Surrogate-model predictions

cubic YNi2(110)/orthorhombic HfSi2(010)
functional: ML-predicted r2SCAN+rVV10
work of separation: 4.15 J/m²

W(110) [Im-3m]/tetragonal Ga2AsP(001) [zincblende (100)]
functional: ML-predicted r2SCAN+rVV10
remark: this method failed a lab check: work of separation
work of separation: 2.79 J/m²

hexagonal Zr5Ge3(10-10)/cubic AuZn(110)
functional: ML-predicted r2SCAN+rVV10
work of separation: 3.5 J/m²

tetragonal IrO2(110)/tetragonal ZrAl3(001)
functional: ML-predicted r2SCAN+rVV10
work of separation: 4.18 J/m²

orthorhombic Nb2C(100)/hexagonal Nd(0001)
functional: ML-predicted r2SCAN+rVV10
work of separation: 3.03 J/m²

hexagonal CuS(0001)/trigonal ZrS2(0001)
functional: ML-predicted r2SCAN+rVV10
remark: this method failed a lab check: work of separation
work of separation: 1.13 J/m²

cubic Ge(110)/tetragonal Cu2S(100)
functional: ML-predicted r2SCAN+rVV10
work of separation: 1.16 J/m²

hexagonal NiSb(10-11)/tetragonal ZrSiS(001)
functional: ML-predicted r2SCAN+rVV10
work of separation: 1.21 J/m²

hexagonal Ti(10-10)/cubic SrSe(100)
functional: ML-predicted r2SCAN+rVV10
remark: this method failed a lab check: work of separation
work of separation: 1.58 J/m²

Pa-3 MgTe2(110) on Fm-3m Rb2O(110)
functional: ML-predicted r2SCAN+rVV10
work of separation: 1.32 J/m²

TiSi2(021) [Cmcm]/tetragonal Sn(101)
functional: ML-predicted r2SCAN+rVV10
work of separation: 1.51 J/m²

rhombohedral KBrO3(11-20)/orthorhombic GeSe(001)
functional: ML-predicted r2SCAN+rVV10
work of separation: 0.24 J/m²